Surrogate-model predictions

bixbyite Y2O3, nearest-neighbour configuration of the F-on-O substitution and Na at a site normally held by Y by ML-estimated HSE06 -> complex binding energy with E_F at the conduction band's bottom -0.15 eV
4H-SiC, single Be atom replacing Si next to a single Pt atom replacing C by ML-HSE06 (remark: shallow levels aren't counted) -> -1/-2 ionization level above the VBM 2.66 eV
cubic CaF2, Si-on-Ca substitution adjacent to interstitial F by ML-predicted HSE06 -> binding energy (positive if they attract) (between neutral defects) 5.01 eV
wurtzite GaN, Cl_i defect paired with a single B atom replacing Ga at nearest-neighbour distance by ML-predicted HSE06 -> binding energy (positive if they attract) (between neutral defects) 1.31 eV
h-BN [P63/mmc], Ga on N's site next to a vacancy of B by ML-predicted HSE06 -> stabilization energy of the pair in Ga_N(+1) + v_B(-1) → Ga_N–v_B(0) 7.69 eV
InGaZnO4 [P2/m], nearest-neighbour configuration of the Na interstitial and S substituting for O, an ordered alloy by surrogate HSE06 -> energy lowering upon pairing, S_O(0) + Na_i(+1) → S_O–Na_i(+1) 0.14 eV
zircon, ZrSiO4, nearest-neighbor pair of a Cl interstitial and a Sn atom occupying a Zr site by surrogate HSE06 (remark: shallow levels aren't counted) -> energy of the 0/-1 transition above the valence band top 3.83 eV
diamond-cubic Ge [Fd-3m], interstitial F next to interstitial Li by estimated HSE06 -> binding energy associated with F_i(-1) + Li_i(+1) → F_i–Li_i(0) 0.55 eV
2H-MoS2, Mo vacancy beside Sc replacing a Mo atom by estimated HSE06 (remark: shallow levels aren't counted) -> transition level below conduction band (-1/-2) 0.9 eV
wurtzite AlN, Mg_Al-O_i pair by surrogate HSE06 (remark: shallow levels aren't counted) -> +1/0 ionization level above the VBM 0.42 eV
hexagonal La2O3, magnesium in place of one lanthanum atom next to titanium replacing a lanthanum atom by surrogate HSE06 -> pair binding energy at total charge -1 0.15 eV
monoclinic HfO2, Fe on Hf's site next to interstitial H by estimated HSE06 (remark: shallow levels aren't counted) -> transition level for 0/-1 relative to the VBM 2.86 eV